Estimates, from a fitted model

# ML-estimated melting point [K]; ML-estimated thermal conductivity [W/(m K)]
NaTe is 820 0.98
monoclinic IF [#14] is 344 1.23
YIn2 is 1468 16.1
ZnTi2 is 1437 20.0
K3LaCl6 [Fm-3m] is 971 1.10
IrSi2 is 1769 44.0
SnCl4 is 290 1.25
Ag2SnEuS4 is 1187 0.65
BiI0.34Br0.66 is 633 0.59
CIr is 1905 53
Ta3Si is 2625 12.5
orthorhombic Al0.8Fe0.2PO4 [#20] is 1194 4.34
MgEuGeSe4 is 1221 1.12
LaNa2Br5 is 827 0.72
CoF5 is 317 2.24
Ga2Co is 1082 34.8
NdNa4BH10 is 824 1.70
HgCaCl2Br is 727 0.59
CaCo is 1042 13.0
Zr4NiSn8 is 1532 9.0
TeRh3P2Se is 1325 9.1
Ba2As1.11Bi0.89Se5 is 1173 0.484
Hg17Tm2 is 644 16.9
LaFeS3 [Pnma] is 1531 1.64